Rough figures, taken from calculations and perturbed at random

Q: What does approximate HSE give for a titanium-for-zirconium substitution paired with a gallium-for-zirconium substitution in monoclinic ZrO2 in P21/c, monoclinic?
A: The transition level below conduction band (0/-1) is 4.14 eV.

Task: estimate the approximate HSE result for a nitrogen monovacancy paired with an yttrium-for-aluminum substitution in 2H-AlN.
Answer: binding energy (positive if they attract) (between neutral defects) 1.13 eV